## CuC2NH2Br in P1
ML-HSE06 hybrid DFT results
estimated band gap E_g: 2.13 eV

## tetragonal Ru4NbMg5 in P4/mmm
ML-r2SCAN meta-GGA results
bulk modulus: 104 GPa

## Zn6NiAu in Pm-3
ML-r2SCAN meta-GGA results
ΔE_f: -0.13 eV/atom

## orthorhombic Pd3Ta in Cmmm
ML-r2SCAN meta-GGA results
bulk modulus: 226 GPa